# Output of a DFT surrogate for materials that may not exist

## Ca2NbIr3 (space group P63/mmc, #194)
ML-r2SCAN results
spectral reflectance R(λ) at 650 nm: 55.8 %

## LaScIn2 (space group Cmcm)
ML-r2SCAN results
spectral reflectance R(λ) at 650 nm: 55.1 %

## LaTi3Al8Ga6 (space group Pmmn)
ML-r2SCAN results
spectral reflectance R(λ) at 650 nm: 58.9 %

## Ga2Co2Sn (space group P4/mmm, #123)
ML-r2SCAN results
spectral reflectance R(λ) at 650 nm: 51.1 %

## CaLu3Ta5ZnRu7 (space group Pmmm, #47)
ML-r2SCAN results
spectral reflectance R(λ) at 650 nm: 52.5 %

## MoCrCo2 (space group P-4m2, #115)
ML-r2SCAN results
spectral reflectance R(λ) at 650 nm: 63.4 %

## Li4Ac3La3Mg4Al4 (space group P42/n)
ML-r2SCAN results
spectral reflectance R(λ) at 650 nm: 61.2 %

## Ta3W2Pd (space group P4/mmm, #123)
ML-r2SCAN results
spectral reflectance R(λ) at 650 nm: 61.0 %

## BaYMn2S5 (space group Pm, #6)
ML-r2SCAN results
spectral reflectance R(λ) at 650 nm: 20.9 %

## MoV3C (space group Pnma, #62)
ML-r2SCAN results
spectral reflectance R(λ) at 650 nm: 58.6 %

## Al43In7Cu7Pd (space group P-31m, #162)
ML-r2SCAN results
spectral reflectance R(λ) at 650 nm: 80.1 %

## Be2Au8Zn (space group Immm, #71)
ML-r2SCAN results
spectral reflectance R(λ) at 650 nm: 79.3 %

## La4ZnInBi (space group Pm, #6)
ML-r2SCAN results
spectral reflectance R(λ) at 650 nm: 51.4 %

## Ca2IrPt (space group Amm2, #38)
ML-r2SCAN results
spectral reflectance R(λ) at 650 nm: 42.8 %

## Pt2Zn2Al (space group Imma, #74)
ML-r2SCAN results
spectral reflectance R(λ) at 650 nm: 61.4 %

## CaMn2SiPd14Pt4 (space group Cm)
ML-r2SCAN results
spectral reflectance R(λ) at 650 nm: 63.1 %

## Sc6AsP2Se3 (space group Fmm2)
ML-r2SCAN results
spectral reflectance R(λ) at 650 nm: 24.3 %

## LaCoAg3 (space group I4mm, #107)
ML-r2SCAN results
spectral reflectance R(λ) at 650 nm: 60.2 %

## MnCoRuIr (space group F-43m, #216)
ML-r2SCAN results
spectral reflectance R(λ) at 650 nm: 64.7 %

## Nb6MoIn (space group I4/mmm, #139)
ML-r2SCAN results
spectral reflectance R(λ) at 650 nm: 63.5 %

## NbVCo (space group Imma, #74)
ML-r2SCAN results
spectral reflectance R(λ) at 650 nm: 61.9 %

## MgTa2Ir3 (space group P4/mmm, #123)
ML-r2SCAN results
spectral reflectance R(λ) at 650 nm: 50.8 %

## Au5Pb (space group C2, #5)
ML-r2SCAN results
spectral reflectance R(λ) at 650 nm: 71.7 %

## Y7Si7AgGe7Pd18 (space group I4mm, #107)
ML-r2SCAN results
spectral reflectance R(λ) at 650 nm: 55.1 %

## Sr2La3Sn4 (space group P21/c, #14)
ML-r2SCAN results
spectral reflectance R(λ) at 650 nm: 46.0 %

## Mg2NbIn4 (space group I4/mmm)
ML-r2SCAN results
spectral reflectance R(λ) at 650 nm: 46.8 %

## Ni3In2 (space group Pmma, #51)
ML-r2SCAN results
spectral reflectance R(λ) at 650 nm: 58.7 %

## SrCu2SbAs (space group P3m1, #156)
ML-r2SCAN results
spectral reflectance R(λ) at 650 nm: 38.8 %

## Y10Al7Cd (space group C2/m, #12)
ML-r2SCAN results
spectral reflectance R(λ) at 650 nm: 56.9 %

## Ba2Mg4Sn3Sb (space group P-4m2, #115)
ML-r2SCAN results
spectral reflectance R(λ) at 650 nm: 41.3 %

## V2Zn2GaAl (space group P-6m2, #187)
ML-r2SCAN results
spectral reflectance R(λ) at 650 nm: 52.6 %

## Sc4RhIr2Ga (space group R-3m, #166)
ML-r2SCAN results
spectral reflectance R(λ) at 650 nm: 56.0 %